Estimates for ideal, clean interfaces

| Formula | Functional | Remark | Ideal work of separation [J/m²] |
|---|---|---|---|
| Fdd2 Y3Ge5(011) on Pm-3m CoAl(100) | estimated r2SCAN+rVV10 | - | 4.5 |
| MoN(10-11) covered by α-W(111) | estimated r2SCAN+rVV10 | - | 4.1 |
| Fd-3m Bi2Ru2O7(100) on I4/mmm TiGa3(001) | estimated r2SCAN+rVV10 | - | 2.6 |
| LaGa2(10-11) covered by Ta5B6(010) | estimated r2SCAN+rVV10 | - | 2.9 |
| KYS2(0001) covered by IrGe(001) | estimated r2SCAN+rVV10 | this method failed a lab check: work of separation | 0.4 |
| CuAl(001) covered by PaAs2(001) | estimated r2SCAN+rVV10 | - | 2 |
| Cr3C2(001) covered by Pt2Si3(0001) | estimated r2SCAN+rVV10 | - | 3.8 |
| Mg2Ge(110) covered by LaTe(100) | estimated r2SCAN+rVV10 | this method failed a lab check: work of separation | 0.9 |
| Cu2SiS3(010) covered by Sc2S3(001) | estimated r2SCAN+rVV10 | - | 1.2 |
| Ti3SiC2(0001) covered by YRh2(111) | estimated r2SCAN+rVV10 | - | 4.6 |
| AlF3(01-12) covered by LiPb(10-11) | estimated r2SCAN+rVV10 | this method failed a lab check: work of separation | 0.8 |
| TiAl(110) covered by Ir(111) | estimated r2SCAN+rVV10 | - | 5.3 |